ordered Ge$_{0.75}$Si$_{0.25}$S$_{2}$ (P$\bar{4}$2m, No. 111) by ML-r2SCAN+rVV10 => bulk modulus 32.0 GPa